Approximate values from a learned model for real and hypothetical materials:

We ran ML-r²SCAN+rVV10 on Y(101̄0)/1L PtSe₂ and found that its unrelaxed separation energy per unit area is 4.3 J/m^2.